Surrogate-model predictions

Calculations on CoGe (100) (C2/m) grown on BaSnF6 (01-12) (R-3) with ML-estimated r2SCAN+rVV10 (remark: this method failed a lab check: work of separation) yield a work of separation of 0.48 J/m². Calculations on tetragonal NbPd$_3$ (001) deposited on rhombohedral NaYS$_2$ (10-11) with ML-estimated r2SCAN+rVV10 (remark: this method failed a lab check: work of separation) yield a work of separation of 1.46 J/m².